## Ga2Zn3TlNbO9 in P21
ML-DFT (r2SCAN) results
low-frequency dielectric constant: 14.8

## AgHfO(AsO4) in C2/c
ML-DFT (r2SCAN) results
me*: 0.44 m0

## Sc2V5Bi4O19 in P2/m
ML-DFT (r2SCAN) results
remark: without LO-TO splitting
highest phonon wavenumber at q = 0 (without LO–TO splitting): 844 1/cm

## Ti3Re/amorphous HfO2 interface
ML-DFT (r2SCAN) results
remark: a learned potential made the glass; this method failed a lab check
effective work function: 3.55 eV

## MgCdTe2 in Pbcn
ML-r2SCAN and r2SCAN+rVV10 results
high-frequency dielectric constant ε∞: 5.95

## AlZn4AsS4 in Cmc21, (100) surface
ML-DFT (r2SCAN) results
surface energy γ: 0.49 J/m²

## KTeO2F in P21/m
ML-hybrid DFT (HSE06) results
predicted band gap: 4.52 eV

## HgB4Te7 in Pmn21, at 300 K
ML-DFT (r2SCAN) results
lattice thermal conductivity κ_pure of isotopically pure material: 2.35 W/(m K)